Properties predicted by machine learning for real and hypothetical materials (not first-principles results).

| formula | space group | theory | result |
|---|---|---|---|
| tetragonal Tl2HfBr5I | I4mm, #107 | ML-r²SCAN+rVV10 | hole mass 1.10 m_e |
| rhombohedral ordered ZnSe0.5S0.5 | R3m, #160 | ML-HSE06 with spin-orbit coupling where it matters, averaged at 300 K, over all directions | mean hole mass in HSE06 0.66 mₑ |
| Tl2Mn3S4 | Ibam | ML-r²SCAN+rVV10 | hole mass 3.8 m_e |
| orthorhombic BaHfF6 | Cmme, #67 | ML-DFT (r2SCAN) | hole mass 5.7 m_e |
| monoclinic Cs2KTlF4 | P2/m, #10 | ML-r²SCAN+rVV10 | hole mass 2.37 m_e |
| tetragonal Cs3Rb3TiAg4SnF18 | P-42m, #111 | ML-DFT (r2SCAN) | hole mass 1.80 m_e |
| monoclinic Y2W2O9 | P2_1/c, #14 | ML-DFT (r2SCAN) | hole mass 5.6 m_e |
| Hg3H40C18S7 | P21 | ML-r²SCAN+rVV10 | hole mass 6.6 m_e |
| tetragonal BaAg2Te2 | I4/mmm, #139 | ML-r²SCAN+rVV10 | hole mass 0.51 m_e |
| Sr4Ca7Ge3I6Cl4 | P-1 | ML-r²SCAN+rVV10 | hole mass 0.98 m_e |
| tetragonal BaGd2PtO5 | P4/mbm, #127 | ML-DFT (r2SCAN) | hole mass 2.39 m_e |
| SrNp2S6 | P-31m | ML-r²SCAN+rVV10 | hole mass 4.2 m_e |
| trigonal NiTc2O8 | P-3m1, #164 | ML-r²SCAN+rVV10 | hole mass 3.8 m_e |
| (NH4)2InF5 | P21 | ML-r²SCAN+rVV10 | hole mass 8.1 m_e |
| triclinic C16H13ClO4 | P-1, #2 | ML-r²SCAN+rVV10 | hole mass 9.8 m_e |
| orthorhombic ZrSc2TaN5 | Ibam, #72 | ML-DFT (r2SCAN) | hole mass 0.57 m_e |